Approximate values from a learned model for real and hypothetical materials (not calculations).

C12H14Cl2N2Zn in C2/m was studied in ML-r2SCAN+rVV10, where its formation energy equals -0.2 eV per atom. Within ML-rev-vdW-DF2, Lu$_2$TiTe$_5$ in C2/m is found to have a formation energy of -1.0 eV per atom.